Learned estimates of DFT results (not simulated directly).

We ran ML-r2SCAN+rVV10 on bilayer LuTeCl (remark: this method failed a lab check) and found that its energy per unit area required to separate the layers is 0.24 J/m².
We ran ML-hybrid DFT (HSE06) on Sr2Cr3O8 (P-1) and found that its electronic contribution to the dielectric constant is 4.7.
When CoSi2 on a ZnO(000-1) substrate is calculated with ML-r2SCAN with HSE06 band edges (remark: this method failed a lab check), the electron injection barrier is 0.0 eV.
When monolayer InSe on Pb(111) is calculated with ML-r2SCAN+rVV10, the unrelaxed separation energy per unit area is 0.4 J/m².
When CsRbGe2Au2S8 (R3, rhombohedral) is calculated with ML-DFT (r2SCAN), the E_form is -0.6 eV atom⁻¹.
We ran ML-r2SCAN+rVV10 on a Mg12Ti3H13C11N17(100) slab (P-1, triclinic) and found that its ionisation energy is 3.8 eV.
We ran ML-DFT (r2SCAN) on amorphous Co68Ti15B11Si6 (remark: a learned potential made the glass) and found that its E_form is -0.1 eV atom⁻¹.
When an Y4Th2Zn2Ge7(111) slab (P-4m2, tetragonal) is calculated with ML-DFT (r2SCAN), the work function φ is 3.7 eV.
We ran ML-r2SCAN+U on Pr4Ta3FeCo6O24 (P-1) and found that its m_e* is 5 m0.
When largely disordered Au3Pb on top of a-HfSiO4 is calculated with ML-DFT (r2SCAN) (remark: a learned potential made the glass), the unrelaxed interfacial separation energy per unit area is 0.4 J/m².
When C12H12Cl2Br2Zn (P21/m) is calculated with ML-r2SCAN+rVV10, the effective mass of holes is 5 m0.
When a-Ta–Te–Se (17 at.% Ta, 43 at.% Te and 40 at.% Se) is calculated with ML-r2SCAN with HSE06's shift (remark: a learned potential made the glass; this method failed a lab check), the predicted Tauc gap energy E_T is 1.0 eV.